Rough figures, taken from calculations and perturbed at random

monoclinic ZrO2, nearest-neighbor pair of Ta in place of one Zr atom and C substituting for O by approximate HSE06 (remark: at or just beyond a band edge in HSE06) -> transition level above valence band (-1/-2) 4.89 eV
sapphire (Al2O3), calcium substituting for aluminum next to a fluorine atom occupying an oxygen site by approximate HSE06 -> (+2/+1) level measured from the valence band maximum 0.42 eV
monoclinic HfO2 in P21/c, Ti_Hf-Y_Hf pair by approximate HSE06 -> transition level above valence band (0/-1) 0.89 eV